Output of a DFT surrogate for real and hypothetical materials:

- C10H8N2OS2 (space group P-1): ML-r²SCAN high-frequency dielectric constant 3.38
- Cs2O4Sb (space group Pnma): ML-HSE06 high-frequency dielectric constant 2.67